Machine-learning estimates for possibly hypothetical materials (not calculations):

With ML-r2SCAN with HSE06 band edges, we obtain for a ScSb/AlGaN2 (10-10) Schottky contact (remark: this method failed a lab check) an electron barrier of 1.66 eV.

Calculations on Lu5Si3 on Si(110), with segregated Mg with ML-r2SCAN with HSE06 band edges (remark: this method failed a lab check) yield an electron barrier of 0.31 eV.

Calculations on ScAg4 on Si(111), with segregated Pt with ML-r2SCAN with HSE06 band edges (remark: this method failed a lab check) yield an electron barrier of 0.38 eV.

With ML-r2SCAN with HSE06 band edges, we obtain for an AuPb2/3C-SiC (110) Schottky contact (remark: this method failed a lab check) an electron barrier of 0.59 eV.

With ML-r2SCAN with HSE06 band edges, we obtain for a PtGe/AlGaN2 (10-10) Schottky contact (remark: this method failed a lab check) an electron barrier of 1.98 eV.

With ML-r2SCAN with HSE06 band edges, we obtain for a Hf3Si2/InGaP2 (001) Schottky contact (remark: this method failed a lab check) an electron barrier of 0.80 eV.

Calculations on a FeGe/c-BN (110) Schottky contact with ML-r2SCAN with HSE06 band edges (remark: this method failed a lab check) yield an electron barrier of 2.81 eV.

With ML-r2SCAN with HSE06 band edges, we obtain for an AuGa/SiGe (001) Schottky contact (remark: this method failed a lab check) an electron barrier of 0.82 eV.

With ML-r2SCAN with HSE06 band edges, we obtain for LuSi on ZnO(000-1) (remark: this method failed a lab check) an electron barrier of -0.10 eV.

With ML-r2SCAN with HSE06 band edges, we obtain for an YRh5/Si (001) Schottky contact (remark: this method failed a lab check) an electron barrier of 0.53 eV.

Calculations on a W5Si3/O-terminated diamond (111) Schottky contact with ML-r2SCAN with HSE06 band edges (remark: this method failed a lab check) yield an electron barrier of 3.02 eV.

Calculations on a LaRu2/AlN (10-10) Schottky contact with ML-r2SCAN with HSE06 band edges (remark: this method failed a lab check) yield an electron barrier of 2.94 eV.